| crystal | space group | functional | mean electron mass [m_e] |
|---|---|---|---|
| C15H12N2O4 | P-1, triclinic | ML-r2SCAN+rVV10 | 8 |
| AlCuTeS | I212121, orthorhombic | ML-DFT-r2SCAN | 0.26 |
| KTe2O6 | C2/m, monoclinic | ML-DFT-r2SCAN | 1.1 |
| BaMnF4 | C2/m | ML-r2SCAN+U | 0.6 |
| FrTlCoS2 | I-4m2 | ML-DFT-r2SCAN | 2.5 |
| Ag5YRa2Se6 | C2/m, monoclinic | ML-r2SCAN+rVV10 | 0.3 |
| CaAgTlCl4 | P21/m, monoclinic | ML-r2SCAN+rVV10 | 0.8 |
| Zn4Al6Ca2O15 | Immm, orthorhombic | ML-DFT-r2SCAN | 0.4 |
| VYAgCl6 | P-31c, trigonal | ML-r2SCAN+U+rVV10 | 2.4 |
| K3SeBr | P63/mmc | ML-r2SCAN+rVV10 | 0.4 |
| Mn2Sb8MoW2O30 | P42/mnm | ML-HSE06 with spin-orbit coupling where it matters, over all directions | 1.5 |
| CuPr2SrO5 | P-1, triclinic | ML-DFT-r2SCAN | 9 |
| Cr2CeTlO8 | C2/m, monoclinic | ML-r2SCAN+U | 2.3 |
| MoSn3O6 | C2/c, monoclinic | ML-HSE06 with spin-orbit coupling where it matters, over all directions | 1.8 |
| ZnMgTe2 | Pna21, orthorhombic | ML-r2SCAN+rVV10, without spin-orbit coupling, over all directions | 0.17 |
| Ba(OH)Br | Pnma | ML-DFT-r2SCAN | 0.4 |
| BeMgC | P4/nmm, tetragonal | ML-DFT-r2SCAN | 0.4 |
| Au2KCs3H6 | I4/mmm, tetragonal | ML-r2SCAN+rVV10 | 0.5 |
| Ag2Ga4La6O15 | P63/mcm, hexagonal | ML-DFT-r2SCAN | 0.9 |
| Ag2SiTe2S | Cmc21, orthorhombic | ML-HSE06 with spin-orbit coupling where it matters, over all directions | 0.20 |
| CuCdPdO4 | Imma | ML-DFT-r2SCAN | 0.9 |
| MgMoS4 | P-42m | ML-DFT-r2SCAN | 1.2 |
| MnCsLiCl4 | P21/m, monoclinic | ML-r2SCAN+U+rVV10 | 2.7 |
| Cs2PdBr6 | Fm-3m | ML-r2SCAN+rVV10 | 0.5 |
| BaNa4Br6 | C2/m, monoclinic | ML-r2SCAN+rVV10 | 0.4 |
| NaMn2AlCu5F18 | Ibam | ML-DFT-r2SCAN | 9 |
| Ga2Co3WTa2As | C222, orthorhombic | ML-DFT-r2SCAN | 0.7 |
| Cd2Zn2MgCaAs2P2 | P-1, triclinic | ML-r2SCAN+rVV10 | 0.21 |
| C14H19O7 | P-1 | ML-r2SCAN+rVV10 | 10 |
| TaCdLiO4 | P-1, triclinic | ML-DFT-r2SCAN | 0.6 |
| TiRbTe2S | P-1, triclinic | ML-r2SCAN+rVV10 | 1.4 |
| Ni4Ca3BaO10 | Cc, monoclinic | ML-r2SCAN+U | 4 |